{"compound": "monolayer InSe on VS2", "method": "ML-r2SCAN+rVV10 with HSE06 band edges", "remark": "this method failed a lab check", "electron barrier [eV]": 1.40}
{"compound": "monolayer Sb2Te3 on a Fe(100) electrode", "method": "ML-r2SCAN+rVV10 with HSE06 band edges", "remark": "this method failed a lab check", "electron barrier [eV]": -0.22}
{"compound": "monolayer WSSe (S side down) on a Ni(111) electrode", "method": "ML-r2SCAN+rVV10 with HSE06 band edges", "remark": "this method failed a lab check", "electron barrier [eV]": 0.69}
{"compound": "monolayer BiOBr on a VSe2 electrode", "method": "ML-r2SCAN+rVV10 with HSE06 band edges", "remark": "this method failed a lab check", "electron barrier [eV]": 0.34}
{"compound": "monolayer ZrS3 on NbN(100)", "method": "ML-r2SCAN+rVV10 with HSE06 band edges", "remark": "this method failed a lab check", "electron barrier [eV]": 0.16}
{"compound": "monolayer SnS2 on NbSe2", "method": "ML-r2SCAN+rVV10 with HSE06 band edges", "remark": "this method failed a lab check", "electron barrier [eV]": 0.76}
{"compound": "monolayer WSSe (S side down) on ZrSiTe", "method": "ML-r2SCAN+rVV10 with HSE06 band edges", "remark": "this method failed a lab check", "electron barrier [eV]": 0.94}
{"compound": "monolayer MoSi2N4 on a Ti2CCl2 electrode", "method": "ML-r2SCAN+rVV10 with HSE06 band edges", "remark": "this method failed a lab check", "electron barrier [eV]": 1.36}
{"compound": "monolayer MoSSe (Se side down) on As(0001)", "method": "ML-r2SCAN+rVV10 with HSE06 band edges", "remark": "this method failed a lab check", "electron barrier [eV]": 0.66}
{"compound": "monolayer ZrS2 on Mg(10-10)", "method": "ML-r2SCAN+rVV10 with HSE06 band edges", "remark": "this method failed a lab check", "electron barrier [eV]": 0.33}
{"compound": "monolayer SnS on VSe2", "method": "ML-r2SCAN+rVV10 with HSE06 band edges", "remark": "this method failed a lab check", "electron barrier [eV]": 1.78}
{"compound": "monolayer GeSe on Co(0001)", "method": "ML-r2SCAN+rVV10 with HSE06 band edges", "remark": "this method failed a lab check", "electron barrier [eV]": 0.98}
{"compound": "monolayer Sb2Te3 on a W(110) electrode", "method": "ML-r2SCAN+rVV10 with HSE06 band edges", "remark": "this method failed a lab check", "electron barrier [eV]": -0.18}
{"compound": "monolayer MoSe2 on a TiS2 electrode", "method": "ML-r2SCAN+rVV10 with HSE06 band edges", "remark": "this method failed a lab check", "electron barrier [eV]": 1.73}
{"compound": "monolayer HfSe2 on a Hf(0001) electrode", "method": "ML-r2SCAN+rVV10 with HSE06 band edges", "remark": "this method failed a lab check", "electron barrier [eV]": 0.22}
{"compound": "monolayer GaS on Os(0001)", "method": "ML-r2SCAN+rVV10 with HSE06 band edges", "remark": "this method failed a lab check", "electron barrier [eV]": 0.78}
{"compound": "monolayer GeSe on an Os(0001) electrode", "method": "ML-r2SCAN+rVV10 with HSE06 band edges", "remark": "this method failed a lab check", "electron barrier [eV]": 0.86}
{"compound": "monolayer Bi2Te3 on a Td-WTe2 electrode", "method": "ML-r2SCAN+rVV10 with HSE06 band edges", "remark": "this method failed a lab check", "electron barrier [eV]": -0.25}
{"compound": "monolayer ZrS2 on a NiSi2(110) electrode", "method": "ML-r2SCAN+rVV10 with HSE06 band edges", "remark": "this method failed a lab check", "electron barrier [eV]": 0.35}
{"compound": "monolayer HfS2 on a Rh(100) electrode", "method": "ML-r2SCAN+rVV10 with HSE06 band edges", "remark": "this method failed a lab check", "electron barrier [eV]": 0.60}
{"compound": "monolayer arsenene on a TaC(100) electrode", "method": "ML-r2SCAN+rVV10 with HSE06 band edges", "remark": "this method failed a lab check", "electron barrier [eV]": 0.29}
{"compound": "monolayer BiOCl on Ni(111)", "method": "ML-r2SCAN+rVV10 with HSE06 band edges", "remark": "this method failed a lab check", "electron barrier [eV]": -0.33}
{"compound": "monolayer WSe2 on an In(101) electrode", "method": "ML-r2SCAN+rVV10 with HSE06 band edges", "remark": "this method failed a lab check", "electron barrier [eV]": 0.52}
{"compound": "monolayer WSSe (S side down) on an IrO2(110) electrode", "method": "ML-r2SCAN+rVV10 with HSE06 band edges", "remark": "this method failed a lab check", "electron barrier [eV]": 1.41}